Output of a DFT surrogate for materials that may not exist (not simulated directly).

We ran ML-r2SCAN+SOC on BiTl5O4 (C2/m, no. 12) and found that its valence spin splitting coefficient α is 0.0000 eV Å. We ran ML-DFT-r2SCAN on YSc2SAu3Ge2 (Amm2, no. 38) and found that its elastic constant (C33) is 167 GPa.